Estimates, from a fitted model

ML-estimated volume per atom [Å³ per atom]:
Y2Ge9Au3 | 19.42
MnAsH6NO5 (space group Pmn21) | 9.65
CuGdO2 | 16.08
SrScAsO | 20.2
Nb6HF11 (space group Pna21, orthorhombic) | 13.28
Ca2CoBr2O2 | 18.53
Rb2CdC4N4 | 25.5
HgSeN | 21.6
La3Pb13Rh4 | 25.4
BaSrAg2S2F2 | 20.0
NaCeSn | 30.2
Rb3PbBr5 | 38.6
Br2O5 | 15.94
K3Zn6Se3Br7O10 | 22.3
EuSr3GeN4 | 18.05
Tb2Mg3Te5O15F2 | 14.68